Machine-learning estimates, not calculations

Crystal & Theory & Remark & Interfacial work of separation [J m-2] \\
\hline
Co(0001) on IrO2(100) (rutile structure) & ML-estimated r2SCAN+rVV10 & this method has passed no lab check, and failed one on pairs that react & 3.2 \\
hexagonal NbSi$_{2}$ (10$\bar{1}$0)/trigonal Ti$_{2}$O (10$\bar{1}$0) interface & ML-estimated r2SCAN+rVV10 & - & 5.1 \\